Approximate values: calculated results with some random noise added.

Estimated conduction band offset Ec(AlAs) − Ec(MnTiO3) for the AlAs(110) [F-43m]/MnTiO3(01-12) [R-3] interface (approximate r2SCAN+rVV10 with HSE06 band edges): 0.52 eV.
Note that the approximate r2SCAN+rVV10 with HSE06 band edges conduction band offset Ec(TiS2) − Ec(BaCO3) for the TiS2(0001) [P-3m1]/BaCO3(100) [Pnma] interface is -4.92 eV.
System: I4/mmm Pr2O2Te(102) on Amm2 BaTiO3(100) (remark: 4f levels left out); functional: approximate r2SCAN+rVV10 with HSE06 band edges; conduction band offset Ec(Pr2O2Te) − Ec(BaTiO3): 1.5 eV.
With the approximate r2SCAN+rVV10 with HSE06 band edges functional, the conduction band offset Ec(ZrO2) − Ec(AlSb) for the ZrO2(110) [Pca21]/AlSb(110) [F-43m] interface works out to about -0.2 eV.
